Estimates from a network trained on simulations for possibly hypothetical materials (not calculations):

Y2W2O9 in P-1, Y migration by the vacancy mechanism, charge: 3, path: the easiest by ML-HSE06 on a learned potential's paths => migration energy 2.67 eV
Bi₃O₄ (bismuth oxide) in P2₁/c, no. 14, O vacancy (V(O)) diffusion, ion charge: -2, path: the easiest by ML-r2SCAN+rVV10 on a learned potential's paths => migration energy 0.61 eV
SrIrO3 in Cmcm, Sr migration by the vacancy mechanism, path: the easiest by ML-r2SCAN on a learned potential's paths => migration energy 1.57 eV
RbBa₂Nb₃O₁₀ (rubidium barium niobium oxide) in P4/mmm, no. 123, Rb vacancy (V(Rb)) diffusion, ion charge: 2, path: the easiest by ML-r2SCAN on a learned potential's paths => migration energy 1.78 eV
U₂PdC₂ (uranium palladium carbide) in I4/mmm, no. 139, Pd interstitial migration, path: the easiest by ML-r2SCAN on a learned potential's paths => migration energy 0.39 eV
Ba₃Ni₂PtO₉ (barium nickel platinum oxide) in Pnma, no. 62, O vacancy (V(O)) diffusion, ion charge: -2, path: the easiest by ML-HSE06 on a learned potential's paths => migration energy 1.11 eV
Be2TiO4 in Fd-3m, Be migration by the vacancy mechanism, charge: 2, path: the easiest by ML-r2SCAN on a learned potential's paths => migration energy 1.13 eV
LaFeO₃ (lanthanum iron oxide) in Pm3̄m, no. 221, O vacancy (V(O)) diffusion, ion charge: -2, path: the easiest by ML-r2SCAN on a learned potential's paths => migration energy 0.51 eV
Tb₃Sm₂O₁₀ (terbium samarium oxide) in P1̄, no. 2, O vacancy (V(O)) diffusion, ion charge: -2, path: the easiest by ML-HSE06 on a learned potential's paths => migration energy 0.92 eV
AsPZn₃ in P2₁/m, no. 11, As vacancy (V(As)) diffusion, ion charge: 3, path: the easiest by ML-HSE06 on a learned potential's paths => migration energy 0.98 eV
ZnNiO₃ (zinc nickel oxide) in R3̄, no. 148, Zn vacancy (V(Zn)) diffusion, ion charge: 2, path: the easiest by ML-HSE06 on a learned potential's paths => migration energy 1.02 eV
Nd-Th-Ni compound NdThNi₄ in Pmmn, no. 59, Ni vacancy (V(Ni)) diffusion, path: the easiest by ML-r2SCAN on a learned potential's paths => migration energy 0.90 eV
Be₃WN₄ (beryllium tungsten nitride) in Pmn2₁, no. 31, Be interstitial migration, ion charge: 2, path: the easiest by ML-HSE06 on a learned potential's paths => migration energy 0.82 eV
SrLu₂O₄ (strontium lutetium oxide) in Cmcm, no. 63, Sr vacancy (V(Sr)) diffusion, ion charge: 2, path: the easiest by ML-HSE06 on a learned potential's paths => migration energy 1.18 eV
KSe₃SiV in Cm, no. 8, K interstitial migration, ion charge: 1, path: the easiest by ML-HSE06 on a learned potential's paths => migration energy 0.27 eV
SrGa₂Ta₂O₉ (strontium gallium tantalum oxide) in Cmc2₁, no. 36, Sr vacancy (V(Sr)) diffusion, ion charge: 2, path: the easiest by ML-HSE06 on a learned potential's paths => migration energy 3.76 eV